Estimated by a model fitted to DFT

Task: estimate the surrogate HSE06 result for interstitial tellurium diffusion in HfO2 [Pca21] (polar orthorhombic, charge 0).
Answer: migration barrier 1.08 eV

Q: What does estimated HSE06 give for mobile interstitial Al in the -1 charge state in quartz-type GeO2?
A: The migration barrier is 2.03 eV.

Q: What does ML-predicted r2SCAN give for In_i^+3 in ZrO2 [P42/nmc] (tetragonal)?
A: The energy barrier for diffusion (excluding formation) is 1.77 eV.

Task: estimate the surrogate r2SCAN result for I(i) carrying total charge +3 in hafnon, HfSiO4.
Answer: rate-limiting migration barrier 0.99 eV

Q: What does ML-predicted HSE06 give for Au migration by the interstitial mechanism in CdTe [F-43m] (zinc-blende, charge -1)?
A: The migration barrier is 0.72 eV.

Task: estimate the estimated HSE06 result for As migration by the interstitial mechanism in Sc2O3 [Ia-3] (bixbyite, charge +3).
Answer: migration barrier 2 eV

Q: What does surrogate HSE06 give for interstitial Cd [+2] in Ge (diamond-cubic)?
A: The migration enthalpy is 0.39 eV.

Q: What does ML-estimated r2SCAN give for Ga hopping via vacancies in CoSi2 [Fm-3m] (fluorite-type, on Si's site, paired with a vacancy of Si)?
A: The diffusion barrier is 2.05 eV.

Task: estimate the estimated HSE06 result for S interstitial [-2] in zinc-blende InP.
Answer: hopping barrier for long-range diffusion 1.19 eV

Task: estimate the ML-r2SCAN result for Be interstitial carrying total charge +2 in ZnTe (zinc-blende).
Answer: migration energy 0.55 eV

Task: estimate the surrogate r2SCAN result for Co hopping via vacancies in Au [Fm-3m] (fcc, on Au's site, paired with a vacancy of Au).
Answer: kinetic barrier to long-range diffusion 0.73 eV

Task: estimate the ML-estimated r2SCAN result for Ba in interstitial configuration with charge +2 in SiC (4H).
Answer: kinetic barrier to long-range diffusion 2.24 eV

Q: What does ML-estimated r2SCAN give for iodine migration by the vacancy mechanism in La2O3 [P-3m1] (hexagonal, on O's site, paired with a vacancy of O, charge -1)?
A: The diffusion barrier is 3.1 eV.

Q: What does estimated r2SCAN give for Cr on interstitial sites carrying total charge +3 in silicon?
A: The migration barrier is 1.24 eV.

Q: What does estimated r2SCAN give for interstitial La carrying total charge +3 in BN [P63/mmc] (hexagonal)?
A: The activation energy for migration is 0.81 eV.

Task: estimate the estimated r2SCAN result for interstitially diffusing Cr in the +3 charge state in HfZrO4 (ordered ferroelectric).
Answer: migration barrier 2.7 eV

Q: What does ML-predicted r2SCAN give for interstitial Co carrying total charge +2 in GaSb (zinc-blende)?
A: The migration barrier is 0.43 eV.

Q: What does ML-predicted r2SCAN give for interstitial Al atoms in the 0 charge state in orthorhombic Si2N2O?
A: The energy barrier for diffusion (excluding formation) is 1.04 eV.

Task: estimate the ML-r2SCAN result for P atom at an interstitial site in charge state -1 in ZnSe (zinc-blende).
Answer: hopping barrier for long-range diffusion 0.83 eV

Task: estimate the ML-predicted r2SCAN result for Ni(N) diffusing via V(N) in rock-salt TiN.
Answer: energy barrier for diffusion (excluding formation) 3.37 eV

Task: estimate the ML-predicted r2SCAN result for Y_Si bound to a nearest-neighbour Si vacancy in NiSi [Pnma] (orthorhombic).
Answer: hopping barrier for long-range diffusion 2.14 eV

Q: What does surrogate r2SCAN give for interstitial Pt atoms carrying total charge +2 in SnO (tetragonal)?
A: The migration energy is 1.11 eV.

Q: What does ML-HSE06 give for La interstitial with charge +3 in Y3Al5O12 [Ia-3d] (garnet)?
A: The energy barrier for diffusion (excluding formation) is 1.53 eV.

Task: estimate the ML-estimated r2SCAN result for Cu_C–V_C pair carrying total charge +1 in C [Fd-3m] (diamond-cubic).
Answer: hopping barrier for long-range diffusion 6.67 eV